Estimates for ideal, clean interfaces

Crystal & Functional & Remark & Interface separation energy [J/m^2] \\
\hline
C2/c Cu6Sn5 (100) on top of Pm-3m KZnF3 (110) & surrogate r²SCAN+rVV10 & this method failed a lab check: work of separation & 0.5 \\
P4/mbm V3B2 (110) on top of P6/mmm CoSn (20-21) & surrogate r²SCAN+rVV10 & - & 4.3 \\
P6222 NbSi2 (10-10) on top of Cmcm NiB (111) & surrogate r²SCAN+rVV10 & - & 3.33 \\
Pm-3m TmTl(110) on P63/mmc CrSb(0001) & surrogate r²SCAN+rVV10 & - & 1.98 \\